A machine-learned model estimated all of the following values to approximate the stated functional; they are not calculations or measurements. Some random noise has been added.

Checked the ML-DFT (r2SCAN) film-substrate work of separation (including relaxation, with the impurity remaining on the surface where it is more stable) for the copper(111)/Ta-ended tungsten carbide-type tantalum nitride (0001) boundary decorated with chlorine impurities at 1.2e15 cm⁻² (remark: not checked against measurements) and got about 0.4 J/m2.
[ML-r²SCAN+rVV10] The interfacial work of separation (both surfaces relaxed, impurity retained by the one that binds it more strongly) for a film of antimony(0001) on tantalum hemicarbide (01-11) with nitrogen at an areal density of 4.9 nm^-2 at the interface (remark: this method has passed no lab check, and failed one on pairs that react) is 0.6 J/m2.
If ML-r²SCAN+rVV10 is used for a film of copper(001) on titanium nitride (001) with oxygen at a dose of 1.0e15 cm^-2 at the interface (remark: this method has passed no lab check, and failed one on pairs that react), the resulting work of separation (relaxed, with the impurity staying on whichever surface gives the lower energy) is 2.6 J/m2.
Based on ML-DFT (r2SCAN), the work of separation (relaxed separated slabs minus the joined interface, per unit area, with the impurity on its preferred side) for an overlayer of copper(001) on cobalt monosilicide (110) with 11.1 atoms of fluorine per square nanometre at the buried interface (remark: not checked against measurements) is estimated at about 0.1 J/m2.
Next is the ruthenium(0001)-on-baddeleyite-type hafnium oxide (001) interface carrying 1.4e15 chlorine atoms per square centimetre (remark: this method failed a lab check: a work of adhesion's change between two substrates), where ML-r²SCAN+rVV10 puts the relaxed separation work at about 0.4 J/m2.
With the ML-DFT (r2SCAN) functional, the relaxed interfacial work of separation for aluminum(111)/V-ended vanadium diboride (0001) with oxygen at a coverage of 0.44 ML between film and substrate (remark: not checked against measurements) works out to 2.08 J/m2.
Property: relaxed work of adhesion; system: molybdenum(110) on palladium silicide (10-11) with fluorine impurities at 3.5e14 cm⁻² where the two meet (remark: not checked against measurements); ML-DFT (r2SCAN) value: 2.2 J/m2.
For the Al3Sc(111)/PtCoO2(01-12) stack with 11.6 hydrogen atoms per square nanometre between the layers (remark: not checked against measurements), the ML-DFT (r2SCAN) film-substrate work of separation (including relaxation, with the impurity remaining on the surface where it is more stable) is 1.6 J/m2.
We report the ML-r²SCAN+rVV10 relaxed separation work for niobium monoboride (010) covered first with boron at a dose of 4.8e14 cm^-2 and then with lead(111) (remark: this method has passed no lab check, and failed one on pairs that react) as 2.0 J/m2.
Result for tantalum(110) bonded to β-gallia-type alumina(100) with 7.7e14 atoms/cm² of sulfur in between (remark: this method failed a lab check: a work of adhesion's change between two substrates), ML-r²SCAN+rVV10 level, interfacial work of separation (both surfaces relaxed, impurity retained by the one that binds it more strongly): 0.43 J/m2.
Using ML-r²SCAN+rVV10, we find that the separation energy per unit area (after relaxation, impurity kept on the side that minimizes the energy) for the barium(110)/dinickel silicide (100) stack with fluorine at a coverage of 0.50 ML between the layers (remark: this method has passed no lab check, and failed one on pairs that react) is about 2.14 J/m2.
Estimated relaxed adhesion energy (work per area to split the interface, minimized over which surface keeps the impurity) for tetragonal zirconia-type zirconia(101) coated with iridium(111), with sulfur at 6.6 atoms per nm² at the boundary (remark: this method failed a lab check: a work of adhesion's change between two substrates) (ML-r²SCAN+rVV10): 0.37 J/m2.
Method: ML-DFT (r2SCAN); property: work of separation (relaxed, with the impurity staying on whichever surface gives the lower energy); structure: a film of lead(001) on ruthenium monosilicide (110) with 1.25 ML of hydrogen at the interface (remark: not checked against measurements); value: 0.4 J/m2.
Note on an interface holding nitrogen at 11.3 atoms per nm² between gold(001) and Si-ended cobalt monosilicide (111) (remark: not checked against measurements): relaxed separation work (lower of the values for leaving the impurity on the film or on the substrate) with ML-DFT (r2SCAN) is 0.7 J/m2.
Estimated relaxed work of adhesion for an overlayer of ruthenium(0001) on molybdenum dioxide (010) with 0.15 ML of hydrogen at the buried interface (remark: not checked against measurements) (ML-DFT (r2SCAN)): 1.0 J/m2.
Property: relaxed separation work (lower of the values for leaving the impurity on the film or on the substrate); system: the rhenium(0001)/molybdenum disilicide (001) junction incorporating chlorine at an areal density of 2.8 nm^-2 (remark: this method has passed no lab check, and failed one on pairs that react); ML-r²SCAN+rVV10 value: 2.2 J/m2.
Applied to an overlayer of silver(111) on iridium oxide (100) with carbon at an areal density of 4.2 nm^-2 at the buried interface (remark: not checked against measurements), ML-DFT (r2SCAN) gives the relaxed work of separation (impurity left on the energetically preferred surface) as 0.63 J/m2.
